Q: What does ML-r2SCAN+rVV10 give for Cs8Rb7Th2Cu7As10 (space group C2/c, no. 15) (remark: without LO-TO splitting)?
A: The top optical phonon is 296 cm-1.

Q: What does ML-HSE06 give for ScGaO3 (space group Pnma, no. 62) (remark: without LO-TO splitting)?
A: The top optical phonon is 699 cm-1.

Q: What does ML-r2SCAN+rVV10 give for Li4Mg2SiTe2 (space group P-3m1, no. 164) (remark: without LO-TO splitting)?
A: The top optical phonon is 400 cm-1.

Q: What does ML-r2SCAN+rVV10 give for MgAl2Si2O8 (space group P6_3/mmc, no. 194) (remark: without LO-TO splitting)?
A: The top optical phonon is 1150 cm-1.

Q: What does ML-r2SCAN give for Zr3N4 (zirconium(IV) nitride) (space group Fd-3m, no. 227) (remark: without LO-TO splitting)?
A: The top optical phonon is 751 cm-1.

Task: estimate the ML-r2SCAN+U result for Bi4FeGa3O12 (space group R3c) (remark: without LO-TO splitting).
Answer: top optical phonon 703 cm-1

Q: What does ML-r2SCAN+rVV10 give for ordered YAl1.5In1.5Te6 (space group P2/m, no. 10) (remark: without LO-TO splitting)?
A: The top optical phonon is 360 cm-1.

Task: estimate the ML-PBE0 result for Mg2ZrGeO6 (space group P6_3mc, no. 186) (remark: without LO-TO splitting).
Answer: top optical phonon 804 cm-1

Q: What does ML-r2SCAN+U give for Tb2MgMnO6 (space group P2_1/c, no. 14) (remark: without LO-TO splitting)?
A: The top optical phonon is 680 cm-1.

Task: estimate the ML-r2SCAN result for RbLaFeP2Ru (space group C2/m) (remark: without LO-TO splitting).
Answer: top optical phonon 371 cm-1

Q: What does ML-r2SCAN+U give for Rb2VCl5F (space group I4mm, no. 107) (remark: without LO-TO splitting)?
A: The top optical phonon is 521 cm-1.

Q: What does ML-r2SCANh give for CaPtO3 (space group Pnma, no. 62) (remark: without LO-TO splitting)?
A: The top optical phonon is 673 cm-1.

Task: estimate the ML-r2SCAN+U result for CaMo2O4 (space group P-1, no. 2) (remark: without LO-TO splitting).
Answer: top optical phonon 617 cm-1

Task: estimate the ML-r2SCAN result for K3PO4 (tripotassium phosphate) (space group I-42m, no. 121) (remark: without LO-TO splitting).
Answer: top optical phonon 985 cm-1

Task: estimate the ML-r2SCANh result for CaSc2Ga2As4Se (space group P21) (remark: without LO-TO splitting).
Answer: top optical phonon 303 cm-1

Q: What does ML-r2SCAN+rVV10 give for C14H13BClF2N3O (space group P-1, no. 2) (remark: without LO-TO splitting)?
A: The top optical phonon is 3188 cm-1.